Values estimated by a neural network

We ran ML-DFT-r2SCAN on V9SiSnP (space group P-3m1) and found that its modulus of rigidity is 80 GPa. We ran an ML model of the study of a defect (r²SCAN+rVV10, against HSE06's band edges) on a substitutional nitrogen impurity at the tellurium site (N_Te) in Cd2Zn2TeSe3 (space group C2) (remark: further charges may be stable) and found that its mid-gap defect formation energy in the most favourable chemical-potential limit is 2.36 eV.